Approximate values from a learned model for known or invented materials.

ML-hybrid DFT (HSE06) predicts that ScNbRh4 (space group F-43m) has an estimated band gap of 0.00 eV.
ML-hybrid DFT (HSE06) gives Na2YGdSe4 (space group P2/m) an estimated band gap of 2.62 eV.